Surrogate-model predictions

estimated r²SCAN+rVV10 gives a film of hexagonal Mo2GaC (0001) on tetragonal CdAs2 (100) (remark: this method failed a lab check: work of separation) an ideal work of separation of 2.64 J/m².